Estimates, from a fitted model

# ML-estimated Knoop hardness [GPa]; ML-estimated average atomic volume [Å³]
Pt0.889Ir0.012Fe2.11Ni0.962Cu0.027 = 2.6 12.62
Pt4.3Rh1.7 = 0.8 14.71
Cr3N = 12 10.56
Ir0.8Rh0.2O2 = 15 10.62
Rb6Ga2Hg5Se11 = 1.1 30.8
Ag1.99Cu0.01Zn0.95Fe0.05SnS4 = 2.1 22.8
SiAl (Cmcm) = 5.0 18.05
Al4TiO8 = 12 10.13
Sm2Zr2Ga4Ag = 4.8 20.7
LuB1.2Al0.8 = 8 14.57